Surrogate-model predictions

## Co2AlSi2 (0001) [P-3m1]/AlAs (111)A [F-43m] stack
ML-estimated r2SCAN+rVV10 results
remark: this method failed a lab check: work of separation
W_sep: 1.69 J m⁻²

## Mg3Sb2 (10-11) [P-3m1]/AgCuS (100) [Cmcm] stack
ML-estimated r2SCAN+rVV10 results
W_sep: 0.64 J m⁻²

## ZrNi3 (0001) [P63/mmc]/Li3Sb (111) [Fm-3m] stack
ML-estimated r2SCAN+rVV10 results
remark: this method failed a lab check: work of separation
W_sep: 1.6 J m⁻²

## Pm-3m Pd3Sn(110) on Fm-3m Pd(110)
ML-estimated r2SCAN+rVV10 results
W_sep: 4.13 J m⁻²

## Pnma LaYO3(001) on Cmme Pb2OClF(001)
ML-estimated r2SCAN+rVV10 results
W_sep: 0.95 J m⁻²

## YIr2 (100) [Fd-3m]/TiRu (111) [Pm-3m] stack
ML-estimated r2SCAN+rVV10 results
W_sep: 4.1 J m⁻²

## Mo (111) [Im-3m]/LaTe (100) [Fm-3m] stack
ML-estimated r2SCAN+rVV10 results
W_sep: 1.86 J m⁻²

## P42/mnm MgH2(110) on R3c Ag3AsSe3(11-20)
ML-estimated r2SCAN+rVV10 results
W_sep: 0.62 J m⁻²